Approximate values from a learned model for real and hypothetical materials.

When Li on Ca's site in Ca3In2Si3O12 [Ia-3d] (in the growth that favours it most) is calculated with ML-r²SCAN with HSE06 band edges (remark: further charges may be stable), the defect formation energy E^f for a mid-gap Fermi level is 0.66 eV. We ran ML-r²SCAN+rVV10 with HSE06 band edges on a Br-for-Se substitution in CsAs2Se3 [Pnma] (in the growth that favours it most) (remark: further charges may be stable) and found that its defect formation energy E^f for a mid-gap Fermi level is 0.95 eV. We ran ML-r²SCAN+rVV10 with HSE06 band edges on a N-for-S substitution in molybdenum(IV) sulfide [P63/mmc] (in the growth that favours it most) (remark: further charges may be stable) and found that its defect formation energy E^f for a mid-gap Fermi level is 1.12 eV. We ran an ML model of the study of a defect (r²SCAN, against HSE06's band edges) on the H interstitial in hafnium dioxide [P21/c] (remark: further charges may be stable) and found that its ΔHf of the defect at EF = E_VBM + Eg/2 in its most favorable growth limit is 1.08 eV. When a Se vacancy defect in Mg2In2Se3S [C2] (in the growth that favours it most) is calculated with ML-r²SCAN with HSE06 band edges (remark: further charges may be stable), the defect formation energy E^f for a mid-gap Fermi level is 1.58 eV. We ran ML-r²SCAN with HSE06 band edges on a B-for-C substitution in C9H20N2O4 [Cmc21] (in the growth that favours it most) (remark: further charges may be stable) and found that its defect formation energy E^f for a mid-gap Fermi level is 2.04 eV. We ran ML-r²SCAN+rVV10 with HSE06 band edges on a Mg-for-In substitution in BiInTeS2 [P21/m] (in the growth that favours it most) (remark: further charges may be stable) and found that its defect formation energy E^f for a mid-gap Fermi level is 0.52 eV. When the S self-interstitial in ordered Zr0.5Hf0.5S2 [I41/a] (in the growth that favours it most) is calculated with ML-r²SCAN with HSE06 band edges (remark: further charges may be stable), the defect formation energy E^f for a mid-gap Fermi level is 1.57 eV. We ran ML-r²SCAN with HSE06 band edges on N on Li's site in LiAgGa2Se4 [I-4] (in the growth that favours it most) (remark: further charges may be stable) and found that its defect formation energy E^f for a mid-gap Fermi level is 3.09 eV. When Rh on Ti's site in Sr2Ti3O8 [C2/m] (in the growth that favours it most) is calculated with ML-r²SCAN with HSE06 band edges (remark: further charges may be stable), the defect formation energy E^f for a mid-gap Fermi level is 0.69 eV. When the Li interstitial in Hf3GeO8 [I-42m] is calculated with an ML model of the study of a defect (r²SCAN, against HSE06's band edges) (remark: further charges may be stable), the ΔHf of the defect at EF = E_VBM + Eg/2 in its most favorable growth limit is 1.78 eV. When a La-for-Sr substitution in Sr2RhSbO6 [Fm-3m] is calculated with an ML model of the study of a defect (r²SCAN, against HSE06's band edges, with one trapped carrier's self-interaction removed) (remark: further charges may be stable), the ΔHf of the defect at EF = E_VBM + Eg/2 in its most favorable growth limit is -0.02 eV.